Surrogate-model predictions (not calculations):

compound & method & remark & n-type barrier height [eV] \\
\hline
Ni(111) contact to single-layer MoS$_2$ & ML-r²SCAN+rVV10 with HSE06 band edges & this method failed a lab check & 0.77 \\
ZrSiSe contact to single-layer BiOCl & ML-r²SCAN+rVV10 with HSE06 band edges & this method failed a lab check & 0.22 \\